{"formula": "Hf5TiC6", "sg": "C2/m", "xc": "ML-r2SCAN", "bulk resistivity at room temperature [μΩ·cm]": 15}
{"formula": "GeRu₂O₅", "sg": "I4mm", "xc": "ML-PBEsol", "bulk resistivity at room temperature [μΩ·cm]": 40}
{"formula": "NbTaN", "sg": "P3m1", "xc": "ML-r2SCAN", "bulk resistivity at room temperature [μΩ·cm]": 16}
{"formula": "HfAlN", "sg": "P3m1", "xc": "ML-r2SCAN", "bulk resistivity at room temperature [μΩ·cm]": 23}
{"formula": "Ca₃TiNi₂Sn₆", "sg": "I-4m2", "xc": "ML-r2SCAN", "bulk resistivity at room temperature [μΩ·cm]": 63}
{"formula": "Er₂Rh₃Ge", "sg": "R3m", "xc": "ML-r2SCAN", "bulk resistivity at room temperature [μΩ·cm]": 41}
{"formula": "Mg₂Hf", "sg": "I4/mmm", "xc": "ML-r2SCAN", "bulk resistivity at room temperature [μΩ·cm]": 25}
{"formula": "Zr₃YO", "sg": "Cmcm", "xc": "ML-r2SCAN", "bulk resistivity at room temperature [μΩ·cm]": 74}
{"formula": "Mo3Ge2", "sg": "I4/mmm", "xc": "ML-r2SCAN", "bulk resistivity at room temperature [μΩ·cm]": 33}
{"formula": "Ba₈Na₂Zn₃Cu₃", "sg": "Cm", "xc": "ML-r2SCAN", "bulk resistivity at room temperature [μΩ·cm]": 113}
{"formula": "TbAl5Co3Ni", "sg": "P-6", "xc": "ML-r2SCAN", "bulk resistivity at room temperature [μΩ·cm]": 28}
{"formula": "ZrPtAs", "sg": "P-31m", "xc": "ML-r2SCAN", "bulk resistivity at room temperature [μΩ·cm]": 97}
{"formula": "ScNbSi2", "sg": "P2/c", "xc": "ML-r2SCAN", "bulk resistivity at room temperature [μΩ·cm]": 34}
{"formula": "Mn₁₅Ge₄", "sg": "I-43d", "xc": "ML-r2SCAN", "bulk resistivity at room temperature [μΩ·cm]": 187}
{"formula": "Ca₂CuIn", "sg": "Pnma", "xc": "ML-PBEsol + SOC", "bulk resistivity at room temperature [μΩ·cm]": 63}
{"formula": "Ti₃AcO", "sg": "Cmcm", "xc": "ML-r2SCAN", "bulk resistivity at room temperature [μΩ·cm]": 86}